This thesis concerns Ni2Na7O6, which has an ML-estimated bandgap of 0.89 eV. Subject: SbS ML-estimated band gap
Hi, the value is 1.09 eV.